Estimated by a model fitted to DFT

Q: What does ML-estimated HSE06 hybrid DFT give for a C-for-O substitution neighboring a P-for-Hf substitution (C$_\text{O}$–P$_\text{Hf}$) in baddeleyite-type HfO$_2$ (remark: shallow levels aren't counted)?
A: The ε(3+/5+) − E$_v$ is 2.21 eV.